Properties predicted by machine learning for possibly hypothetical materials (not first-principles results).

Within ML-QSGW, CdIn2N4Si (I-42m) is found to have an estimated electronic band gap of 2.29 eV. Within ML-r²SCAN+rVV10, a-Sn0.39In0.35Si0.26O1.82 (remark: a learned potential made the glass) is found to have a dens. of 5.60 g/cm³. Within ML-DFT-r2SCAN, Ca6Cu2Zn (Immm) is found to have a plasma energy ħω_p of 2.64 eV. The (11-23) surface of PbMgF6 (R-3) was studied in ML-r²SCAN+rVV10, where its surface energy γ equals 0.77 J m-2. Within ML-HSE06 + SOC, the junction between Ga0.1875Al0.8125P and ZnSe0.75S0.25, pseudomorphic on GaAs0.5P0.5(001) (remark: this method failed a lab check) is found to have a VBO (Al0.8125Ga0.1875P relative to ZnS0.25Se0.75) of 0.16 eV. Co2O6Sr3 (C2/c) was studied in ML-DFT-r2SCAN, where its m_h equals 5.8 mₑ. Within ML-HSE06 + SOC, AlSb/GaAs0.0625Sb0.9375 on GaAs(001) (remark: this method failed a lab check) is found to have a VBO (AlSb relative to GaAs0.0625Sb0.9375) of -0.41 eV. Mn3O6V (P21/c) was studied in ML-r²SCAN+U, where its ΔE_f equals -2.17 eV per atom. Na2O7P2Pd (C2/c) was studied in ML-DFT-r2SCAN, where its ε_∞ equals 2.79. Within ML-DFT-r2SCAN, Cu2GaSr (P63/mmc) is found to have a plasma energy ħω_p of 5.74 eV. SrMg3C2O5 (Cc) (at 300 K) was studied in ML-DFT-r2SCAN, where its κ_L (isotopically pure) equals 2.13 W m-1 K-1. Within ML-r²SCAN with HSE06 band edges, RuB2 on an AlAs(001) substrate (remark: this method failed a lab check) is found to have an electron injection barrier of 0.81 eV.